Machine-learning estimates, not calculations

{"compound": "alpha-quartz SiO₂", "system": "Sn-vacancy pair (Sn_Si–v_Si)", "method": "ML-estimated HSE06", "remark": "shallow levels aren't counted", "transition level above valence band (-2/-4) [eV]": 5.72}
{"compound": "ordered Hf₀.₅Zr₀.₅O₂", "space_group": "Pc", "system": "Mg-Mn pair (Mg_Hf–Mn_Hf), an ordered alloy", "method": "estimated HSE06", "remark": "shallow levels aren't counted", "transition level above valence band (+2/+1) [eV]": 0.56}